Surrogate-model predictions

estimated HSE06 run on m-HfO2, Fe at a Hf site paired with the Hf vacancy finished: reaction energy gain for Fe_Hf(-2) + v_Hf(-4) → Fe_Hf–v_Hf(-6) = -1.44 eV